crystal, space group, case, method, remark, result
tetragonal Zn₄VSn₃, I4/mmm, -, ML-r²SCAN, -, bulk modulus 72 GPa
monoclinic GaSnF₇, P2₁, -, ML-r2SCAN and r2SCAN+rVV10, -, static permittivity 6.9
monolayer SnS on Rh(100), -, -, ML-r2SCAN+rVV10 with HSE06 band edges, this method failed a lab check, electron barrier 0.62 eV
triclinic Ba₂AgMoO₆, P-1, -, ML-HSE, -, electronic permittivity 6.64
monoclinic ScAl₃N₄(010) [wurtzite (11-20)]/4H silicon carbide (11-20) interface, -, -, ML-r2SCAN+rVV10, this method failed a lab check, work of separation 4.41 J/m²
Zn2SeO, P-421c, "Zn on O's site, in the growth that favours it most", ML-r2SCAN with HSE06 band edges, further charges may be stable, formation energy with Fermi level in mid gap 1.54 eV
hexagonal ScN (scandium mononitride), P6₃mc, "Va_N migration, ion charge: -3, path: the easiest", ML-r2SCAN on a learned potential's paths, -, migration barrier 2.31 eV
R-3c ScBO3(10-11) on Pmn21 Cu2ZnSiS4(010), -, -, ML-r2SCAN+rVV10 with HSE06 band edges, -, valence offset (film less substrate) -2.53 eV
orthorhombic HfSZn, Cmcm, "neutral vacant Zn site, at the Zn-rich extreme", ML-r²SCAN, -, defect formation energy 0.47 eV
tetragonal Pd₅InSb, P4/mmm, -, ML-r²SCAN, -, plasma frequency 3.86 eV
Cu2ZnMnSe4, I-42m, -, ML-r2SCAN+rVV10, without LO-TO splitting, top optical phonon 251 cm⁻¹
Ga(010) on Al-ended LiAlO2(101) (γ-LiAlO2 structure), -, -, ML-r2SCAN+rVV10 with HSE06 band edges, -, electron barrier 2.86 eV
Hf in Pt at 400 K, -, -, ML-r²SCAN, -, free energy of segregation to grain boundaries -0.11 eV
1L bismuth oxybromide in contact with yttrium(0001), -, -, ML-r2SCAN+rVV10 with HSE06 band edges, this method failed a lab check, electron barrier -0.71 eV
triclinic CuS₁₀N₂H₈F₄, P-1, -, ML-HSE, -, estimated band gap 2.88 eV
orthorhombic YIn₃O₃, Cmc2₁, -, ML-r²SCAN, -, estimated band gap 0.00 eV
YFe2SiC, R-3m, (0001) surface, ML-GGA-PBEsol, -, surface energy 2.36 J/m²
orthorhombic BaBi₂Se₄, Imma, -, ML-r²SCAN, -, hole mass 0.70 m_e
tetragonal LaCoPdP₂, P4/nmm, -, ML-r²SCAN, -, energy of formation -1.05 eV per atom
K0.5Na0.5NbO3/La0.5Y0.5ScO3 on Sr0.5Ca0.5HfO3(001), -, -, an ML model of a dielectric-dependent hybrid with spin–orbit coupling, this method failed a lab check, electron barrier from the first layer into the second 3.15 eV
amorphous Zr47Hf44Pb9 oxide, -, -, ML-r2SCAN+rVV10, a learned potential made the glass, density 7.53 g/cm³
orthorhombic Sc₄InGaO, Cmcm, -, ML-r²SCAN, -, energy of formation -1.30 eV per atom
tetragonal Al₂BiP, I-42d, H interstitial, "an ML model of the study of a defect (r2SCAN+rVV10, against HSE06's band edges)", further charges may be stable, "defect's formation energy in mid-gap, under the growth that favours it 1.52 eV"
orthorhombic ZnPdGeO₄(001), Pnma, -, an ML model of the study of adsorption in HSE06+D4 (starting from r2SCAN's structures), -, adsorption energy of OH by HSE06+D4 1.28 eV